Source of all values: a machine-learned model estimating the named method's output, not calculations or measurements. Some random noise has been added.

Note that the surrogate r2SCAN+rVV10 relaxed separation energy per unit area for a layer of Pd(001) on a substrate of Y2SiO5(-111) (X2 oxyorthosilicate structure) with 5.3 atoms of Mn per square nanometre sandwiched between them (remark: this method failed a lab check: a work of adhesion's change between two substrates) is 1.8 J/m².
Within surrogate r2SCAN+rVV10, the work of separation after relaxation for PtCoO2(11-20) (delafossite structure) covered first with an amount of B equivalent to 1/3 ML and then with Rh(111) (remark: this method has passed no lab check, and failed one on pairs that react) comes to about 3.1 J/m2.
Surrogate r2SCAN relaxed work of adhesion for the Al(111)/Zr-ended ZrB2(0001) (aluminium diboride structure) boundary decorated with 1.2e15 N atoms per square centimetre (remark: not checked against measurements): 3.14 J/m2.
In this work, the work of separation after relaxation for an overlayer of Cu(111) on Co2Si-type Ni2Si(210) with H impurities at 1.3e15 cm⁻² at the buried interface (remark: not checked against measurements) at the surrogate r2SCAN level is 1.5 J/m2.
Method: surrogate r2SCAN; property: interfacial work of separation (both surfaces relaxed, impurity retained by the one that binds it more strongly); structure: Ni(001) bonded to Pd-ended delafossite-type PdCoO2(0001) with a sheet density of 3.1e14 O atoms per cm² in between (remark: not checked against measurements); value: 3.14 J/m2.
We report the surrogate r2SCAN separation energy per unit area (after relaxation, impurity kept on the side that minimizes the energy) for Nb(110)/Si-ended X1 oxyorthosilicate-type La2SiO5(010) with 8.9 Al atoms per square nanometre between film and substrate (remark: not checked against measurements) as 0.88 J/m².
The surrogate r2SCAN result for the separation energy per unit area (after relaxation, impurity kept on the side that minimizes the energy) of the Zr(0001)/Ti-ended TiB2(0001) (aluminium diboride structure) junction incorporating N at 4.9 atoms per nm² (remark: not checked against measurements) is 4.37 J/m².
For a layer of RuAl(110) on a substrate of rhombohedral perovskite-type LaAlO3(10-14) with 13.6 atoms of B per square nanometre sandwiched between them (remark: this method failed a lab check: a work of adhesion's change between two substrates), the relaxed adhesion energy (work per area to split the interface, minimized over which surface keeps the impurity) at the surrogate r2SCAN+rVV10 level of theory is 2.3 J/m².
